Calculated results with some random noise added

C in Fd-3m, interstitial Li carrying total charge +1, diamond-cubic
functional: approximate r2SCAN
long-range migration barrier (in all three dimensions): 1.53 eV

SiC in F-43m, Ar in interstitial configuration in the 0 charge state, 3C
functional: approximate r2SCAN
migration barrier (in all three dimensions): 1.64 eV

BN, Mg on interstitial sites, q = +2, hexagonal
functional: approximate HSE06
diffusion barrier (within the (0 0 1) plane): 1.07 eV

GeO2 in P3121, Pt in interstitial configuration in charge state 0, α-quartz
functional: approximate r2SCAN
rate-limiting migration barrier (along [0 0 1]): 0.62 eV

Ga2O3 in C2/m, Ti interstitial [+4], β-phase
functional: approximate r2SCAN
activation energy for migration (along [0 0 1]): 1.29 eV

InGaZnO4, interstitial He atom, q = 0, ordered crystalline
functional: approximate HSE06
migration barrier (along [0 1 0]): 0.84 eV

La2O3, S_i in charge state +2, hexagonal
functional: approximate r2SCAN
migration barrier (within the (0 0 1) plane): 1.15 eV

Y3Al5O12 in Ia-3d, mobile interstitial Au with charge -1, garnet
functional: approximate r2SCAN
remark: r2SCAN's barrier changed by +0.37 eV from the smaller supercell to the larger, so it may not be converged in the cell's size; In r2SCAN a form with the displaced host atom further from the guest, or the host further rearranged, lies up to 0.9 eV below the lowest compact form
migration energy (in all three dimensions): 1.09 eV

ZrO2 in P21/c, interstitially diffusing H [-1], monoclinic
functional: approximate HSE06
hopping barrier for long-range diffusion (within the (1 0 0) plane): 1.65 eV

zinc-blende ZnTe, He_int [0]
functional: approximate HSE06
long-range migration barrier (in all three dimensions): 0.65 eV

ZrN in Fm-3m, Ru on the Zr site paired with a Zr vacancy, rock-salt
functional: approximate r2SCAN
remark: The lowest form has the vacancy as far from the guest as the definition allows, so they may repel, and be kept together only by the definition
activation energy for migration (in all three dimensions): 2.72 eV

BAs in F-43m, hafnium migration by the interstitial mechanism, zinc-blende, charge 0
functional: approximate r2SCAN
long-range migration barrier (in all three dimensions): 2.43 eV